Estimated by a model fitted to DFT

hafnon (hafnium(IV) silicate), Zr_Si-Ti_Hf pair / ML-predicted HSE06 hybrid DFT (remark: shallow levels aren't counted) / (0/−1) CTL above the VBM 3.8 eV
wurtzite zinc monoxide, Cu_i-P_O pair / estimated HSE06 hybrid DFT (remark: shallow levels aren't counted) / (+2/+1) CTL above the VBM 0.53 eV